Surrogate-model predictions

- P6222 NbGe2(10-10) on Pm-3m SmRh(110): ML-predicted r2SCAN+rVV10 work of separation W_sep 3.05 J/m^2